Estimates, from a fitted model

For each compound: ML-estimated room-temperature thermal conductivity [W/(m K)]; ML-estimated Young modulus [GPa]; ML-estimated melting temperature [kelvin]; ML-estimated Debye temperature [K]
Al$_{0.8}$Ga$_{0.2}$Sb: 16.7 76 1148 288
SnNiNb (F-43m): 7.2 170 1566 325
MoO$_{0.36}$Se$_{1.64}$: 16.7 80 1388 257
LaTlS$_{2}$: 1.22 55 1495 195
ZnSnP$_{0.7}$As$_{1.3}$: 2.95 90 1067 302
BeS$_{3}$ (P2$_{1}$/m): 4.77 40 775 319
GaYbBr$_{6}$: 0.95 18 676 125
RbMn$_{2}$N$_{2}$: 4.45 80 1294 317
CdSnAsP (I-42d): 4.90 70 988 247
Rb$_{2}$V$_{9}$S$_{6}$: 3.33 100 1727 331
Tl9BiS6: 0.419 27 761 117
In$_{0.45}$Ga$_{0.55}$N: 39.1 210 1859 493
CaSb$_{2}$F$_{12}$: 1.57 36 624 255
Zn$_{2}$Sn$_{0.5}$Si$_{0.5}$: 15.4 90 777 308
BiTlO$_{2}$: 1.86 39 960 157
Al$_{0.8}$In$_{0.2}$As: 12.4 100 1586 348
BaNiSO (Cmcm): 2.36 76 1642 277
HfNiSb: 11.0 160 1785 284
HgSiSb$_{2}$ (I-42d): 2.32 63 715 202
GaSiSe3: 2.20 47 1013 210
Rb9BiTe6: 0.53 18 1004 124
CoLaCaO$_{4}$: 2.87 170 1971 450
BiSnS: 0.85 41 839 163
Tl$_{3}$Se$_{3}$Sb: 0.318 17 624 107